Predictions of a model fitted to DFT (not simulated directly):

## rhombohedral CuAlO2(01-12)/TiO2(100) (P42/mnm) stack
ML-r²SCAN+rVV10 with HSE06 band edges results
valence offset (film less substrate): 1.8 eV

## NaCl(100)/SiO2(101) (P41212) stack
ML-r²SCAN+rVV10 with HSE06 band edges results
valence offset (film less substrate): 1.2 eV

## P63/mmc Al5C3N(0001) on P63mc ZnO(10-10)
ML-r²SCAN+rVV10 with HSE06 band edges results
valence offset (film less substrate): 1.6 eV

## BaZrN2(001)/Si(100) stack, lattice match 2
ML-r²SCAN+rVV10 with HSE06 band edges results
valence offset (film less substrate): -0.5 eV

## VFeSb(110)/NaBr(100) stack
ML-r²SCAN+rVV10 with HSE06 band edges results
valence offset (film less substrate): 3.5 eV

## BaCu2S2(001)/SrIn2O4(001) stack
ML-r²SCAN+rVV10 with HSE06 band edges results
valence offset (film less substrate): 2.6 eV

## Sr3Sn2O7(100)/HfGeO4(001) stack
ML-r²SCAN+rVV10 with HSE06 band edges results
valence offset (film less substrate): 0.7 eV

## Bi2Se3(0001)/CuInS2(103) stack
ML-r²SCAN+rVV10 with HSE06 band edges results
valence offset (film less substrate): -0.3 eV

## Si(100)/KPrS2(10-14) stack
ML-r²SCAN+rVV10 with HSE06 band edges results
remark: 4f levels left out
valence offset (film less substrate): 1.8 eV

## Fdd2 PtF4(100) on F-43m ZnS(100)
ML-r²SCAN+rVV10 with HSE06 band edges results
valence offset (film less substrate): -1.0 eV

## Fm-3m KI(100) on Fd-3m Si(110)
ML-r²SCAN+rVV10 with HSE06 band edges results
valence offset (film less substrate): -1.9 eV

## P61 In2Se3(10-10) on P213 RuSi(110)
ML-r²SCAN+rVV10 with HSE06 band edges results
valence offset (film less substrate): -1.0 eV